Estimates, from a fitted model

Table. ML-estimated c lattice parameter [Å].
tetragonal NNbOPr (space group P4/nmm) = 12.7
rhombohedral Tl₃Tb₂I₉ (space group R3̄c) = 17.3
hexagonal Sm₀.₂₅Pr₀.₇₅Cr₀.₉₀₆Ge₃ (space group P6₃/mmc) = 6.5
tetragonal CaSbClO₂ (space group I4/mmm) = 12.8
Cs0.25Rb1.75SnCu3F12 (space group R-3m) = 16.1
hexagonal Nd₂Ga (space group P6₃/mmc) = 9.3
hexagonal V₅Si₃B (space group P6₃/mcm) = 5.5
hexagonal Hf₄AlN₃ (space group P6₃/mmc) = 24.7
AlPt5In (space group P4/mmm) = 9.0
hexagonal La₃FeWO₉ (space group P6₃) = 9.7
tetragonal RbZnAs (space group P4/nmm) = 10.0
H12PtCl2O14 (space group P-3) = 6.2
DyAlMgO4 (space group R-3m) = 19.8
hexagonal Ca₂Mn₃Cu₉P₇ (space group P6̄) = 3.89
hexagonal La₁₆Y₃In₁₀ (space group P6̄2m) = 8.2
TaAsO4 (space group P42/mnm) = 6.7
tetragonal NaGaCoCl₆ (space group P4₂/mnm) = 11.7
tetragonal ZnB₄O₁₀ (space group I4₁md) = 10.2
Ta8Os4Gd (space group I4/mmm) = 8.9
Ba0.15Pb0.85BrF (space group P4/nmm) = 10.3
hexagonal Ag₀.₅₇Ga₂.₄₃ (space group P6̄2m) = 8.3
hexagonal BaIn₂Bi₂ (space group P6₃/mmc) = 16.3
LuCo4W8 (space group I4/mmm) = 8.0
SmCrFeF (space group P4/nmm) = 8.2
rhombohedral Ba₂.₄Zn₀.₆Sc₄O₉ (space group R3̄m) = 21.9
tetragonal CaMn₂Si₂ (space group I4/mmm) = 10.0
tetragonal Tl₄SnO₃ (space group P4/ncc) = 11.3
hexagonal Ba₃InRu₂S₉ (space group P6₃/mmc) = 14.2
tetragonal FeSbIr₂ (space group I4/mmm) = 6.8
trigonal YbZn₂N₂ (space group P3̄m1) = 5.9
RbHCu2O3 (space group P42/mnm) = 6.1
Rb5P2Ag (space group P63/mmc) = 19.3